Estimates, from a fitted model

Each compound, then its ML-estimated high-frequency dielectric constant
CdP3 | 11
Cs₃Ga₂As₃S₁₂ (space group No. 14) | 4.3
Na₃GdP₂O₈ | 2.7
BeTeH₂O₄ | 3.3
KF₃ | 2.3
PrLaS₃ | 7.0
ZrNF₀.₂Cl₀.₈ | 5.1
Bi₂Mn₀.₉₆Ni₀.₀₄CoO₆ | 6.7
La₂MnGeO₆ | 4.4
Pb₁.₈₃Mn₀.₉₁Nb₁.₀₉O₆.₃₉ | 6.6
Rb₀.₁Cs₀.₉O₁.₈₇ | 2.6
Bi2Hg2Te5 (space group P-3m1) | 27
Pb0.77Zn0.23Se | 15
Na3HoV2O8 | 3.3
Ba₄SmTa₅O₁₈ | 4.2
S5O2 | 4.0